Task: estimate the ML-DFT-r2SCAN result for Y₃PdAl [No. 62].
Answer: mean interband ε2 from 800 to 2500 nm 37.4